Estimates for ideal, clean interfaces

We ran ML-estimated r²SCAN+rVV10 on I-43d Y2C3(110) on Fm-3m AgBr(111) (remark: this method failed a lab check: work of separation) and found that its interface separation energy is 2.12 J m⁻².
We ran ML-estimated r²SCAN+rVV10 on P42/mnm MoO2(100) on Im-3m Fe(110) and found that its interface separation energy is 2.6 J m⁻².
We ran ML-estimated r²SCAN+rVV10 on bismite-type Bi₂O₃(1̄01) with a Pd(111) overlayer (remark: this method failed a lab check: a work of adhesion's change between two substrates) and found that its work of interfacial separation per unit area is 1.2 J m⁻².
When a SiO₂(101̄0) [P3₂21]/GdAlO₃(001) [Pnma] stack is calculated with ML-estimated r²SCAN+rVV10, the interface separation energy is 3.18 J m⁻².
When a Pt₂Si₃(0001) [P6₃/mmc]/PtSe₂(0001) [P3̄m1] stack is calculated with ML-estimated r²SCAN+rVV10, the interface separation energy is 1.55 J m⁻².
When Ca-ended orthorhombic perovskite-type CaTiO₃(010) with a RuAl(110) overlayer is calculated with ML-estimated r²SCAN+rVV10 (remark: this method failed a lab check: a work of adhesion's change between two substrates), the work of interfacial separation per unit area is 1.08 J m⁻².
We ran ML-estimated r²SCAN+rVV10 on an Ir₂Si(001) [Pnma]/CoSi₂(111) [Fm3̄m] stack and found that its interface separation energy is 3.51 J m⁻².
We ran ML-estimated r²SCAN+rVV10 on P-3m1 SiTe2(0001) on F-43m InSb(100) (remark: this method failed a lab check: work of separation) and found that its interface separation energy is 0.39 J m⁻².
We ran ML-estimated r²SCAN+rVV10 on a Fe(110) [Im3̄m]/ZrS₂(0001) [P3̄m1] stack (remark: this method failed a lab check: work of separation) and found that its interface separation energy is 1.66 J m⁻².
When Os(0001) on Sc-ended ScB2(0001) (aluminium diboride structure) is calculated with ML-estimated r²SCAN+rVV10 (remark: this method has passed no lab check, and failed one on pairs that react), the work of interfacial separation per unit area is 4.68 J m⁻².
We ran ML-estimated r²SCAN+rVV10 on Pbcn AlTaO4(010) on F-43m YNiBi(110) and found that its interface separation energy is 1.06 J m⁻².
When an YN(100) [Fm3̄m]/OsSi(100) [P2₁3] stack is calculated with ML-estimated r²SCAN+rVV10, the interface separation energy is 2.86 J m⁻².